Machine-learning estimates for possibly hypothetical materials:

Calculations on Pm-3m NiAl(110) on I4/m Zr5Te4(110) with ML-r²SCAN+rVV10 (remark: this method failed a lab check) yield a work of separation of 1.40 J/m².